# Properties predicted by machine learning for known or invented materials (not simulated directly)

Pt2Si/β-Ga2O3(001) contact / ML-r²SCAN with HSE06 band edges (remark: this method failed a lab check) / n-SBH 0.56 eV
CaSe2(103) surface (I4/mcm), from the bulk band edges / ML-HSE06 / ionization potential (IP) 4.55 eV
H4Si3O4 (I-42d) / ML-HSE06 / optical permittivity ε_opt 2.27
N2K4Pd3C6 (Cm) / ML-r2SCAN / average lattice thermal conductivity κ_L at 300 K without isotope scattering (Boltzmann transport equation, r2SCAN) 1.74 W m⁻¹ K⁻¹
YAs5O14 (P21) / ML-r2SCAN / rigidity modulus 30.4 GPa
interface of BaTiO3 with LaLuO3, strained to PbHfO3 (001) / an ML model of a dielectric-dependent hybrid+SOC (remark: this method failed a lab check) / conduction band offset ΔE_c (positive if lower in BaTiO3) 3.55 eV
YAs/CdS(0001) contact / ML-r2SCAN / interface energy E_int -0.93 J m⁻²
amorphous ZrO2–Bi3Co interface, with 7 interfacial O atoms per nm² / ML-r2SCAN (remark: a learned potential made the glass; this method failed a lab check) / gate electrode EWF 4.92 eV
amorphous SiO2–PtAu interface / ML-r2SCAN (remark: a learned potential made the glass) / unrelaxed work of separation 0.16 J m⁻²
Zr2ReCN(001) surface (P4/nmm) / ML-PBEsol / work function Φ 2.46 eV
Cu6Zn2Ga (C2/m) / ML-r2SCAN / rigidity modulus 41.4 GPa
TaAgTe11PdW6 (Cm) / ML-r²SCAN+rVV10 / rigidity modulus 22.6 GPa
amorphous Fe65P15Mo14B6 / ML-r2SCAN (remark: a learned potential made the glass) / mass per unit volume 7.57 g cm⁻³
amorphous Fe70Ni8B11C11 / ML-r2SCAN (remark: a learned potential made the glass) / formation energy relative to the pure elements 0.13 eV atom⁻¹
Rh/O-terminated diamond(001) contact / ML-r2SCAN / interface energy E_int 0.77 J m⁻²
InP (F-43m), Ag on In's site / an ML model of the study of a defect (r²SCAN+rVV10, against HSE06's band edges, with one trapped carrier's self-interaction removed) (remark: further charges may be stable) / formation energy of the defect with the Fermi level at mid-gap, under growth conditions that favour it 1.82 eV